Learned estimates of DFT results for materials that may not exist (not simulated directly).

With ML-r²SCAN with HSE06 band edges, we obtain for VPt3 on InGaAs2(110) (remark: this method failed a lab check) a φ_Bn of -0.1 eV.
Calculations on amorphous Zr-Hf-Mg-O (cation ratio Zr:Hf:Mg = 43:43:14) with ML-r²SCAN+rVV10 (remark: a learned potential made the glass) yield a formation energy of -3.6 eV atom⁻¹.
With ML-r²SCAN+rVV10, we obtain for Pm-3m RuAl(110) on I-42m Cu2CdSiTe4(110) (remark: this method failed a lab check) an interfacial work of separation of 2.0 J m⁻².
Calculations on the In₀.₂₅Ga₀.₇₅P/In₀.₉₃₇₅Ga₀.₀₆₂₅As₀.₉₃₇₅Sb₀.₀₆₂₅ heterojunction on GaAs(001) with ML-HSE06 with spin–orbit coupling (remark: this method failed a lab check) yield a VBO (In₀.₂₅Ga₀.₇₅P − In₀.₉₃₇₅Ga₀.₀₆₂₅As₀.₉₃₇₅Sb₀.₀₆₂₅) of -0.8 eV.
Calculations on Cs₆YSb₃ (P2₁/m) (at 300 K) with ML-r²SCAN yield a phonon thermal conductivity of the isotopically pure crystal of 0.32 W/m-K.
With ML-DD-r²SCANH with spin-orbit coupling, we obtain for Ca₇Sr₅O₁₂ (P4/mmm) an estimated E_g of 6.2 eV.
Calculations on a (100)-oriented Ni₆ZnGa₈ surface (Pm3̄m) with ML-r²SCAN yield a WF of 4.4 eV.
Calculations on the interface between Ir (111) and Sr-terminated SrVO₃ (001) (cubic perovskite type) with ML-r²SCAN+rVV10 (remark: this method failed a lab check) yield an interfacial work of separation of 1.3 J m⁻².
With ML-r²SCAN, we obtain for Ba3SrIn2Ta2O12 (C2/m) a clamped-ion dielectric permittivity ε(∞) of 4.2.
Calculations on AlSiS₃ (P1̄) with ML-optB86b-vdW yield an estimated E_g of 2.2 eV.
With ML-r²SCAN, we obtain for Sr₄SnO₅ (C2/m) a formation energy from the elements of -2.6 eV atom⁻¹.
With an ML model of a dielectric-dependent hybrid with spin–orbit coupling, we obtain for CaZrO3/Ba0.5Sr0.5ZrO3 on LaIn0.25Y0.75O3(001) (remark: this method failed a lab check) a VBO (CaZrO₃ − Ba₀.₅Sr₀.₅ZrO₃) of 0.0 eV.
With ML-r²SCAN+rVV10, we obtain for Y₁₂Ni₅Al (Immm) a bulk modulus B_0 of 60 GPa.
Calculations on a (101̄1)-oriented Zn₂ScAlO₅ surface (R3m) with ML-r²SCAN+rVV10 yield a surface formation energy of 1.5 J m⁻².
Calculations on Ti-site Nb in sillenite-type Bi₁₂TiO₂₀ with ML-HSE (remark: further charges may be stable) yield a (+/0) thermodynamic transition level above the valence band edge of 3.4 eV.
Calculations on the (100) surface of CrH2C4PO4 (Cmm2) with ML-r²SCAN yield a surface formation energy of 0.0 J m⁻².
Calculations on a crystalline W₃AlC₄/a-HfO₂ stack with ML-r²SCAN (remark: a learned potential made the glass) yield an unrelaxed interfacial separation energy per unit area of 1.9 J m⁻².
Calculations on LaMnZn₁₁ (C2/m) with ML-r²SCAN yield a bulk modulus B_0 of 85 GPa.
Calculations on Al (111) [Fm3̄m] on MgF₂ (110) [P4₂/mnm], lattice match 3 with ML-r²SCAN+rVV10 with HSE06 band edges (remark: this method failed a lab check) yield a φ_Bn of 2.2 eV.
Calculations on Co₂ThTiO₆ (R3) with ML-r²SCAN+U yield an electron band mass of 8 m_0.
With ML-PBE0, we obtain for SrF₂ (Fm3̄m) a clamped-ion dielectric permittivity ε(∞) of 2.1.
Calculations on the (01-1) surface of AuSeO3 (P-1) (from the bulk band edges) with ML-r²SCAN+rVV10 yield an ionisation energy of 6.4 eV.
With ML-r²SCAN, we obtain for a Eu contact to AlGaN₂ (0001̄) an interface energy E_int of 0.0 J m⁻².
Calculations on H₁₆C₁₄SCl₄O₅ (C2) with ML-r²SCAN+rVV10 (remark: without LO-TO splitting) yield a highest Γ-point phonon frequency of 3359 cm-1.